# Surrogate-model predictions for real and hypothetical materials

monoclinic C₂₆H₂₀N₂ (C2, no. 5), (101̄) surface by an ML model of the study of adsorption in HSE06 (starting from r2SCAN's structures) -> DFT-HSE06 adsorption energy of atomic sulfur 0.44 eV
hexagonal Zr₁₀Sn₃Sb₃ (zirconium tin antimonide) (P6̄2m, no. 189), (0001) surface by ML-RPBE -> DFT-RPBE adsorption energy E_ads of C 1.12 eV
trigonal Ir₅Ga₆Cu₄ intermetallic (P3m1, no. 156), (202̄1) surface by an ML model of the study of adsorption in HSE06+D4 (starting from r2SCAN's structures) -> energy of adsorption of NH₃ from the D4-corrected HSE06 hybrid functional -1.18 eV
monoclinic Co₄Zn₁₃ intermetallic (C2/m, no. 12), (010) surface by ML-RPBE -> DFT-RPBE adsorption energy E_ads of N 0.45 eV
tetragonal V₄N₅ (vanadium nitride) (I4/m, no. 87), (001) surface by an ML model of the study of adsorption in HSE06 (starting from r2SCAN's structures) -> SH adsorption energy (HSE06) -0.26 eV
rhombohedral CuGeAsTe (R3m, no. 160), (0001) surface by ML-DFT (r2SCAN) -> r²SCAN adsorption energy of H 0.07 eV
orthorhombic Mg₄ZnIn₃ intermetallic (Cmmm, no. 65), (151) surface by ML-RPBE -> DFT-RPBE adsorption energy E_ads of H 0.07 eV
Ba2NiNb29S4 (P1), (001) surface by ML-DFT (r2SCAN) -> r²SCAN adsorption energy of H -0.52 eV
Co3CdN (Pm-3m), (110) surface by ML-RPBE -> DFT-RPBE adsorption energy E_ads of H -0.48 eV
tetragonal Mo₅Si₃ (pentamolybdenum trisilicide) (I4/mcm, no. 140), (213) surface by an ML model of the study of adsorption in HSE06 (starting from r2SCAN+rVV10's structures) -> CO adsorption energy (HSE06) -2.16 eV
NiPtGe (P63/mmc), (0001) surface by an ML model of the study of adsorption in HSE06+D4 (starting from r2SCAN's structures) -> energy of adsorption of hydrogen from D4-corrected HSE06 -0.05 eV
Pd (palladium), (111) surface by ML-DFT (r2SCAN) -> r²SCAN adsorption energy of H -0.68 eV
orthorhombic CaPd₂Cu₆Au₄ intermetallic (Immm, no. 71), (001) surface by ML-BEEF-vdW, on RPBE's structures -> BEEF-vdW oxygen adsorption energy E_ads 0.40 eV
cubic AgPu₂Te₄ (silver plutonium telluride) (Fd3̄m, no. 227), (100) surface by ML-RPBE -> RPBE adsorption energy of CO -0.27 eV
trigonal MoNi₃ intermetallic (P3₁12, no. 151), (21̄1̄2) surface by ML-DFT (r2SCAN) -> r²SCAN adsorption energy of H₂O -0.78 eV
tetragonal CeCu₄Sn₃ intermetallic (P4/mmm, no. 123), (001) surface by ML-DFT (r2SCAN) -> r²SCAN adsorption energy of H -0.15 eV
AlGaAs2 (P-4m2), (112) surface by an ML model of the study of adsorption in HSE06 (starting from r2SCAN's structures) -> DFT-HSE06 adsorption energy of atomic sulfur -0.10 eV
orthorhombic Ca₃Cd₃Ga₈ intermetallic (Immm, no. 71), (101) surface by an ML model of the study of adsorption in HSE06 (starting from r2SCAN's structures) -> DFT-HSE06 adsorption energy of atomic oxygen -0.80 eV
PrFeB4 (I4/mmm), (111) surface by an ML model of the study of adsorption in HSE06 (starting from r2SCAN's structures) -> CO adsorption energy (HSE06) -2.04 eV
cubic ScZrTi₆N₈ (scandium zirconium titanium nitride) (Fm3̄m, no. 225), (111) surface by an ML model of the study of adsorption in HSE06 (starting from r2SCAN's structures) -> NH₃ adsorption energy (HSE06) -1.46 eV
orthorhombic ScTa₂C₂ (scandium tantalum carbide) (Immm, no. 71), (010) surface by ML-RPBE -> RPBE adsorption energy of CO -3.17 eV
triclinic Ca(HSeO₃)₂·H₂O (P1̄, no. 2), (13̄1) surface by an ML model of the study of adsorption in HSE06+D4 (starting from r2SCAN+rVV10's structures) -> energy of adsorption of hydrogen from D4-corrected HSE06 1.03 eV
cubic Sr₃Mn₂O₇ (strontium manganese oxide) (Fm3̄m, no. 225), (221) surface by ML-RPBE -> DFT-RPBE adsorption energy E_ads of H -1.61 eV
cubic ScTiV₂ intermetallic (Fm3̄m, no. 225), (311) surface by ML-DFT (r2SCAN) -> r²SCAN adsorption energy of N -3.45 eV